Estimated by a model fitted to DFT

| compound | space group | system | method | remark | result |
|---|---|---|---|---|---|
| zircon, ZrSiO4 | - | complex of As at an O site and substitutional Ta on the Si sublattice | estimated HSE06 | shallow levels aren't counted | transition level below conduction band (+4/+3) 4.98 eV |
| m-ZrO2 | - | nearest-neighbour configuration of the Fe-on-Zr substitution and substitutional Fe on the Zr site | ML-HSE06 | shallow levels aren't counted | CBM-referenced depth of ε(-2/-3) 1.6 eV |
| zinc-blende GaAs | F-43m | C_As-Ga_As pair | ML-estimated HSE06 | shallow levels aren't counted | transition level below conduction band (-2/-3) 0.28 eV |
| monoclinic HfO2 | P21/c | missing oxygen atom next to a hafnium interstitial | ML-HSE06 | shallow levels aren't counted | charge transition level (+2/+1) below the conduction band minimum 1.37 eV |